Approximate values: calculated results with some random noise added.

In this work, the valence band step from CuBr to Th3Sb4 for I-43d Th3Sb4(110) on F-43m CuBr(110) at the approximate r2SCAN+rVV10 with HSE06 band edges level is about 0.5 eV.
[approximate r2SCAN+rVV10 with HSE06 band edges] The valence band step from LaCuOSe to BeO for hexagonal BeO (10-10) on a tetragonal LaCuOSe (100) substrate is -3.03 eV.
Applied to Pnma SrTa2O6(100) on P-4m2 Ga2AsP(100) [zincblende (110)], approximate r2SCAN+rVV10 with HSE06 band edges gives the valence band step from Ga2AsP to SrTa2O6 as about -4.63 eV.
Using approximate r2SCAN+rVV10 with HSE06 band edges, we find that the valence band step from Ge3N4 to ZnSnAs2 for I-42d ZnSnAs2(110) on P31c Ge3N4(10-10) is 1.2 eV.
The approximate r2SCAN+rVV10 with HSE06 band edges number for the valence band step from Ba3MgNb2O9 to YN of cubic YN (100) on a 1:2 ordered perovskite Ba3MgNb2O9 (11-20) substrate is 2.90 eV.
The table lists the approximate r2SCAN+rVV10 with HSE06 band edges valence band step from BN to Li2S for cubic Li2S (111) on a zinc-blende BN (110) substrate as 1.84 eV.
For Pnma GeSe(100) on R-3c Al2O3(01-12), the valence band step from Al2O3 to GeSe expected from approximate r2SCAN+rVV10 with HSE06 band edges is 3.17 eV.
Estimated valence band step from AlNbO4 to LaOF for tetragonal LaOF (101) on a monoclinic AlNbO4 (001) substrate (approximate r2SCAN+rVV10 with HSE06 band edges): about 1.6 eV.
Our approximate r2SCAN+rVV10 with HSE06 band edges estimate of the valence band step from PdF4 to GaS for hexagonal GaS (0001) on an orthorhombic PdF4 (100) substrate is about 1.3 eV.
Approximate r2SCAN+rVV10 with HSE06 band edges predicts the valence band step from BaZrN2 to CaNb2O4 for Pbcm CaNb2O4(100) on P4/nmm BaZrN2(001) to be 0.84 eV.
